To the reader: each result here is what a machine-learned model estimates the named functional would give, not a calculation or measurement. Some random noise has been added.

In the case of Rh(111) on TiN(001) (rock salt structure) with a sheet density of 5.6e14 Cr atoms per cm² trapped beneath the film (remark: not checked against measurements), the work of separation from ML-r2SCAN is 3.13 J/m².
If you need the work of separation for Au(111) in contact with SnO2(110) (rutile structure) across an interface containing 9.3e14 C atoms per square centimetre (remark: this method failed a lab check: a work of adhesion's change between two substrates), ML-r2SCAN+rVV10 gives 0.2 J/m².
Property: work of separation after relaxation; system: RuAl(110) deposited over C at an areal density of 3.1 nm^-2 on B-ended ZrB2(0001) (aluminium diboride structure) (remark: this method has passed no lab check, and failed one on pairs that react); ML-r2SCAN+rVV10 value: 4.1 J/m2.
Note on the Pb(001)/molybdenum disilicide-type WSi2(110) junction incorporating 13.4 atoms of P per square nanometre (remark: not checked against measurements): relaxed separation work with ML-r2SCAN is about 0.4 J/m².
Note on the Ir(111)/Sr-ended orthorhombic perovskite-type SrHfO3(010) interface after the addition of 1.0e15 P atoms per square centimetre (remark: not checked against measurements): work of adhesion (energy per area to part the interface into relaxed surfaces, leaving the impurity where the energy is lower) with ML-r2SCAN is 0.33 J/m2.
Within ML-r2SCAN, the relaxed work of separation (impurity left on the energetically preferred surface) for the interface between Pb(111) and rhombohedral trifluoride-type AlF3(01-12) containing Ti impurities at 5.2e14 cm⁻² (remark: not checked against measurements) comes to about 0.0 J/m2.
Our ML-r2SCAN estimate of the relaxed separation work (lower of the values for leaving the impurity on the film or on the substrate) for the Ta(110)/Al2O3(100) (β-gallia structure) junction incorporating C at a coverage of 0.44 ML (remark: not checked against measurements) is 0.4 J/m2.
The ML-r2SCAN+rVV10 film-substrate work of separation (including relaxation, with the impurity remaining on the surface where it is more stable) for Al(111) in contact with MgB-ended MgB2(10-14) (aluminium diboride structure) across an interface containing a sheet density of 1.2e15 F atoms per cm² (remark: this method has passed no lab check, and failed one on pairs that react) is 0.8 J/m².
Modelling spinel-type MgGa2O4(001) covered first with B impurities at 1.2e15 cm⁻² and then with Au(001) (remark: this method failed a lab check: a work of adhesion's change between two substrates) with ML-r2SCAN+rVV10, one finds that the relaxed separation energy per unit area is 1.1 J/m².
The short answer is that the ML-r2SCAN+rVV10 relaxed work of separation for the Fe(110)/Pd-ended PdCoO2(0001) (delafossite structure) junction incorporating P at 11.7 atoms per nm² (remark: this method has passed no lab check, and failed one on pairs that react) is about 5.0 J/m2.
Using ML-r2SCAN, we find that the relaxed film-substrate work of separation for a film of Ga(010) on rutile-type TiO2(110) with 1.0e15 atoms/cm² of F at the interface (remark: not checked against measurements) is 1.22 J/m².
Note on an overlayer of Ag(111) on B-ended CuAl2-type W2B(001) with 1.2e15 O atoms per square centimetre at the buried interface (remark: not checked against measurements): relaxed work of separation with ML-r2SCAN is about 0.19 J/m2.
For Pd(111)/MgAl2O4(001) (spinel structure) with H impurities at 1.0e15 cm⁻² between film and substrate (remark: this method failed a lab check: a work of adhesion's change between two substrates), the ML-r2SCAN+rVV10 film-substrate work of separation (including relaxation, with the impurity remaining on the surface where it is more stable) is about 0.6 J/m².
Method: ML-r2SCAN; property: separation energy per unit area (after relaxation, impurity kept on the side that minimizes the energy); structure: Cu(111) on MnP-type NiGe(011) with an amount of B equivalent to 3/4 ML where the two meet (remark: not checked against measurements); value: 2.2 J/m2.
The ML-r2SCAN+rVV10 data give the relaxed separation energy per unit area for the Zn(0001)/rhombohedral trifluoride-type AlF3(01-12) interface after the addition of O at a dose of 8.3e14 cm^-2 (remark: this method failed a lab check: a work of adhesion's change between two substrates) as 0.45 J/m2.
Q: What is the ML-r2SCAN+rVV10 relaxed separation energy per unit area for the Pd(111)/HfO2(210) (polar orthorhombic hafnia structure) interface after the addition of 9.6e14 B atoms per square centimetre (remark: this method failed a lab check: a work of adhesion's change between two substrates)? A: 1.97 J/m².
